Values estimated by a neural network for real and hypothetical materials

Calculations on Sb(0001) on MoN(10−10) with ML-r²SCAN+rVV10 (remark: this method failed a lab check) yield a work of separation of 0.65 J m-2.

Calculations on Al3Sc(111) on BaWO4(101) with ML-r²SCAN+rVV10 (remark: this method failed a lab check) yield a work of separation of 0.57 J m-2.